Surrogate-model predictions

NiSi(001) [Pnma] on top of Ta2Ni(110) [I4/mcm] | ML-estimated r²SCAN+rVV10 | work of separation 4.95 J/m²
Hf(10-11) [P63/mmc] on top of PtCoO2(01-12) [R-3m] | ML-estimated r²SCAN+rVV10 | work of separation 4.68 J/m²
ZrTe5(021) [Cmcm] on top of ScPt(110) [Pm-3m] | ML-estimated r²SCAN+rVV10 | work of separation 1.56 J/m²
CoB(210) [Pnma] on top of Ni3Sn4(100) [C2/m] | ML-estimated r²SCAN+rVV10 | work of separation 3.03 J/m²
Pm-3m TiRu(100) on I4/mmm Pt2Si(101) | ML-estimated r²SCAN+rVV10 | work of separation 4.08 J/m²
GaS(0001) [P63/mmc] on top of AlN(0001)B [P63mc] | ML-estimated r²SCAN+rVV10 | work of separation 0.68 J/m²
Pm-3m PdCu3(110) on Pm-3m HoRh(100) | ML-estimated r²SCAN+rVV10 | work of separation 3.73 J/m²
PtSe2(0001) [P-3m1] on top of RbTbSe2(10-11) [R-3m] | ML-estimated r²SCAN+rVV10 (remark: this method failed a lab check: work of separation) | work of separation 0.27 J/m²
Fe4N(111) [Pm-3m] on top of Li(110) [Im-3m] | ML-estimated r²SCAN+rVV10 | work of separation 2.33 J/m²
Re(0001) on PbWO4(101) (scheelite structure) | ML-estimated r²SCAN+rVV10 (remark: this method failed a lab check: a work of adhesion's change between two substrates) | work of separation 0.81 J/m²
Cmcm ScSi(010) on P4/mmm FeNi(100) | ML-estimated r²SCAN+rVV10 | work of separation 3.61 J/m²
Pm-3m Ba3SnO(111) on Fm-3m Na2O(111) | ML-estimated r²SCAN+rVV10 (remark: this method failed a lab check: work of separation) | work of separation 0.71 J/m²